tetragonal AgBSe2 (110) [I-42d, #122] (from the bulk band edges) was studied in ML-r²SCAN, where its E_vac − E_VBM equals 5.3 eV.
orthorhombic calcium indium scandium sulfide CaInScS4 (110) [Cmcm, #63] (from the bulk band edges) was studied in ML-HSE06, where its E_vac − E_VBM equals 6.4 eV.
Within ML-HSE06, the (010) surface of Hg2Mo2TeO9 [P21/c] (from the bulk band edges) is found to have an E_vac − E_VBM of 7.5 eV.
monoclinic magnesium aluminum oxide MgAl10O16 (10-1) [Cm, #8] (from the bulk band edges) was studied in ML-r²SCAN, where its E_vac − E_VBM equals 7.0 eV.
triclinic TlAl7Te16O44 (1-11) [P1, #1] (from the bulk band edges) was studied in ML-HSE06, where its E_vac − E_VBM equals 7.1 eV.
Within ML-r²SCAN, orthorhombic magnesium aluminum oxide Mg2Al2O5 (231) [Ima2, #46] (from the bulk band edges) is found to have an E_vac − E_VBM of 6.1 eV.
rhombohedral CrSiTe3 (13-41) [R-3, #148] (from the bulk band edges) was studied in ML-r²SCAN+rVV10, where its E_vac − E_VBM equals 5.2 eV.
orthorhombic CsTmSiS4 (001) [P212121, #19] (from the bulk band edges) was studied in ML-r²SCAN+rVV10 (remark: 4f levels left out), where its E_vac − E_VBM equals 3.9 eV.